Rough figures, taken from calculations and perturbed at random.

According to approximate DFT-HSE06, the migration energy barrier along the [0 0 1] direction for Fe migration by the interstitial mechanism in GeO2 (P3121, α-quartz, charge +3, unpaired electrons: 5) equals about 0.1 eV.
Turning to interstitial gallium diffusion in garnet Y3Al5O12 (No. 230, q = +3), the approximate DFT-r2SCAN barrier to long-range migration in three dimensions amounts to 1.14 eV.
The approximate DFT-HSE06 number for the barrier to long-range migration in three dimensions of interstitial calcium diffusion in AlAs (aluminium arsenide) (q = +2) is 1.6 eV.
The table lists the approximate DFT-r2SCAN migration energy barrier along the [0 0 1] direction for interstitial argon diffusion in zircon-type ZrSiO4 (No. 141, q = 0) (remark: In r2SCAN a form with the displaced host atom further from the guest, or the host further rearranged, lies up to 0.2 eV below the lowest compact form) as about 0.4 eV.
The approximate DFT-r2SCAN functional places the barrier to long-range migration in three dimensions for diffusion of the Ga(Ni)-v(Ni) complex in fluorite-type nickel disilicide (No. 225) (remark: In r2SCAN the search met a form with two or more host atoms on other elements' sites, 3.3 eV under the path's top; The r2SCAN search in 96 sites also met a path whose top is at only about 3.0 eV) at about 3.64 eV.
Going by approximate DFT-HSE06, the barrier to long-range migration in three dimensions for interstitial silicon diffusion in CdTe (cadmium(II) telluride) (q = +2) should be 0.6 eV.
Approximate DFT-r2SCAN barrier to long-range migration in three dimensions for diffusion of the Bi(Si)-v(Si) complex in 3C-carborundum (No. 216, q = 0, unpaired electrons: 1) (remark: The lowest form's or the saddle's largest moves, in the smaller cell and then in HSE06, add up to over 0.8 Å, so HSE06's value is less sure): about 4.89 eV.
The approximate DFT-r2SCAN data give the migration energy barrier along the [0 1 0] direction for Zn migration by the interstitial mechanism in Ga2O3 (C2/m, β-phase, charge +2) as 0.38 eV.
Approximate DFT-HSE06 | diffusion of the Mg(Hf)-v(Hf) complex in monoclinic hafnium dioxide (No. 14, q = -6) (remark: The guest and the vacancy have formal charges of one sign, so they may repel, and be kept together only by the definition) | migration energy barrier along the [0 0 1] direction | about 2.56 eV
